Formula & Symmetry & Case & Theory & Remark & Result \\
\hline
gallium nitride with an amorphous Nb0.6Tb0.4O2.1 overlayer & - & - & ML-r2SCAN with hybrid band edges & a learned potential made the glass; this method failed a lab check; 4f levels left out & electron tunneling barrier 1.06 eV \\
calcium gallate(101) surface & No. 74 & from the bulk band edges & ML-DFT-r2SCAN & - & VBM depth below vacuum 4.51 eV \\
Mo15NbZn16 & No. 166 & - & ML-DFT-r2SCAN & - & shear modulus G 85 GPa \\
Ir2Mg8Pd & No. 1 & - & ML-DFT-r2SCAN & - & estimated band gap 0.00 eV \\
potassium metaantimonate & No. 221 & - & ML-r2SCAN+rVV10 & - & shear modulus G 127 GPa \\
Ru & P63/mmc & dilute Sn solute & ML-DFT-r2SCAN & - & solution energy relative to the elemental solute 0.83 eV \\
Ga12Ge22S66 glass & - & - & ML-DFT-HSE06 & a learned potential made the glass & estimated band gap (tail states excluded) 2.84 eV \\
Ca4NbO12RhTi2 & No. 1 & - & ML-r2SCAN+rVV10 & - & estimated band gap 1.27 eV \\
GeHV(0001) surface & No. 187 & - & ML-DFT-r2SCAN & - & surface energy γ 1.56 J/m2 \\
ErO6SeY & No. 11 & - & ML-r2SCAN+rVV10 & - & incompressibility 128 GPa \\
Sr2MgTcO6 & Cm & - & ML-DFT-r2SCAN & without LO-TO splitting & highest Γ-point phonon frequency 809 1/cm \\
fcc rhodium metal & - & Ru as a dilute alloying solute & ML-DFT-r2SCAN & - & solution energy relative to the elemental solute 0.11 eV \\
film of ruthenium(0001) on cobalt monosilicide (001) (FeSi type) & - & - & ML-r2SCAN+rVV10 & this method failed a lab check & work of interfacial separation per unit area 4.39 J/m2 \\
AlCrInMnTi4(101) surface & No. 123 & - & ML-DFT-r2SCAN & - & work function φ 3.90 eV \\
Zr2TaAl2 & P4/mbm & neutral Ta vacancy, Ta-rich & ML-DFT-r2SCAN & - & E_form 2.45 eV \\
Cd4SeTe3 & No. 115 & - & ML-DFT-r2SCAN & - & isotopically pure average lattice thermal conductivity at 300 K (r2SCAN, BTE) 3.8 W/mK \\
CaGa7AgSe12 & C2 & (001) surface & ML-DFT-r2SCAN & - & VBM depth below vacuum 5.43 eV \\
Cu(Mn) alloy at 800 K & - & - & ML-DFT-r2SCAN & - & grain boundary segregation free energy -0.23 eV \\
Ra2Nb2O7 & Cmc21 & - & ML-HSEsol & - & estimated band gap 4.17 eV \\
Zr2Ge2SiTe & P63mc & - & ML-DFT-r2SCAN & - & incompressibility 70 GPa \\
In3O6P2PtS2 & No. 63 & - & ML-DFT-r2SCAN & - & estimated band gap 0.05 eV \\
calcium metasilicate & No. 2 & - & ML-DFT-r2SCAN & - & optical dielectric constant calculated with r2SCAN 2.76 \\
distrontium germanide (100) [Pnma]/AlO2H(100) [Pnma] junction & - & - & ML-r2SCAN+rVV10 with HSE06 band edges & - & valence-band offset (Sr2Ge minus AlO2H) 5.63 eV \\
AgBiFr2(001) surface & No. 63 & from the bulk band edges & ML-DFT-HSE06 & - & VBM depth below vacuum 2.88 eV \\
GaHHf & No. 129 & - & ML-DFT-r2SCAN & - & formation energy per atom -0.47 eV/atom \\
Ge52S25Sb6Se17 glass & - & - & ML-r2SCAN+rVV10 & a learned potential made the glass & density 4.42 g cm⁻³ \\
HfCr on amorphous SiO2 & - & - & ML-DFT-r2SCAN & a learned potential made the glass; this method failed a lab check & effective work function (EWF) 3.66 eV \\
Al12Mg2Ni7Rb3 & No. 186 & - & ML-DFT-r2SCAN & - & shear modulus G 28.6 GPa \\
IrTi in contact with amorphous silica & - & - & ML-DFT-r2SCAN & a learned potential made the glass & unrelaxed interfacial separation energy per unit area 2.03 J/m2 \\
In0.75Al0.25As/AlP0.4375Sb0.5625 interface on InP(001) & - & - & ML-HSE06 + SOC & this method failed a lab check & conduction-band offset (AlP0.4375Sb0.5625 minus In0.75Al0.25As) 0.52 eV \\
B2C2Mg & No. 64 & Al at the Mg position & ML-DFT-HSE06 & further charges may be stable & acceptor ionization energy (0/1−) 1.98 eV \\
Si0.5Zr0.26Mg0.24OxNy glass (N/(N+O) = 0.17) & - & - & ML-r2SCAN+rVV10 & a learned potential made the glass & ΔEf -2.81 eV/atom \\